Estimated by a model fitted to DFT

With surrogate r2SCAN+rVV10, we obtain for a HfO2 (111) (Fm-3m)/InN (0001)B (P63mc) junction a work of separation of 2.42 J/m².

Calculations on Fm-3m Ag(100) on R-3m CdCN2(01-12) with surrogate r2SCAN+rVV10 (remark: this method failed a lab check: work of separation) yield a work of separation of 0.81 J/m².

With surrogate r2SCAN+rVV10, we obtain for Ce(111) on HfO2(210) (polar orthorhombic hafnia structure) (remark: this method failed a lab check: a work of adhesion's change between two substrates) a work of separation of 1.95 J/m².

With surrogate r2SCAN+rVV10, we obtain for a MoGe2 (100) (Pnma)/Os (10-10) (P63/mmc) junction a work of separation of 4.09 J/m².

With surrogate r2SCAN+rVV10, we obtain for a Tl (10-10) (P63/mmc)/GaN (11-20) (P63mc) junction (remark: this method failed a lab check: work of separation) a work of separation of 0.91 J/m².

Calculations on Fm-3m ThN(111) on R3m KNO3(11-20) with surrogate r2SCAN+rVV10 (remark: this method failed a lab check: work of separation) yield a work of separation of 5.93 J/m².

Calculations on a PbBrF (001) (P4/nmm)/TiO2 (101) (P42/mnm) junction with surrogate r2SCAN+rVV10 yield a work of separation of 0.27 J/m².

Calculations on F-43m BeS(110) on I4/mmm Ba2SnO4(001) with surrogate r2SCAN+rVV10 yield a work of separation of 0.45 J/m².

With surrogate r2SCAN+rVV10, we obtain for a Ba2Nb5O9 (001) (P4/mmm)/Au (111) (Fm-3m) junction a work of separation of 1.56 J/m².

With surrogate r2SCAN+rVV10, we obtain for an YGe (010) (Cmcm)/CuTe (001) (Pmmn) junction a work of separation of 1.24 J/m².

Calculations on a V2GaC (0001) (P63/mmc)/ScB12 (111) (Fm-3m) junction with surrogate r2SCAN+rVV10 yield a work of separation of 7.8 J/m².

Calculations on Pnma SrCaSi(101) on Pnma Li3PO4(100) with surrogate r2SCAN+rVV10 yield a work of separation of 0.82 J/m².